Neural-network predictions (not simulated directly)

[ML-r2SCAN] La-V-Al compound LaV₄Al₂ [P4₂/mnm, no. 136]: plasma frequency = 1.82 eV
[ML-HSE06] BaLuF5 [P21]: electronic permittivity = 2.33
[ML-r2SCAN] amorphous La65Cu21Ba14 oxynitride with 19% N (remark: a learned potential made the glass): static dielectric constant = 23.6
[ML-r2SCAN] Al₈Ga₇Ca₈BiO₃₂ (110) [C2/m, no. 12]: surface energy = 1.33 J/m2
[ML-r2SCAN+rVV10] titanium nitride (100)/1L α-In₂Se₃ (tetrahedral indium down): unrelaxed work of separation = 0.57 J/m²
[ML-r2SCAN+rVV10] a-C₂₁Nb₂₈Ta₅₁ (2.098 g/cm3) (remark: a learned potential made the glass): Young's modulus = 174 GPa
[ML-r2SCAN+rVV10] iron manganese oxide (Fe₂Mn₄O₉) [Cc, no. 9], (101) surface plane: surface energy = 1.27 J/m2
[ML-r2SCAN] LaGaWO6 [P-4m2]: hole mass = 2.89 m_e
[ML-r2SCAN] PdZn deposited on zinc oxide (0001̄): interface energy = 1.39 J/m²
[ML-r2SCAN+rVV10] PdMo₂Se₂S₄ [C2/m, no. 12]: bulk modulus = 49.4 GPa
[ML-r2SCAN+rVV10] Fr5Nb2S4Cl9 [Immm], at 300 K: isotopically pure lattice thermal conductivity = 0.61 W/(m K)
[ML-r2SCAN+U] TlSi₂F₆ [P1̄, no. 2], at 300 K: isotopically pure lattice thermal conductivity = 0.65 W/(m K)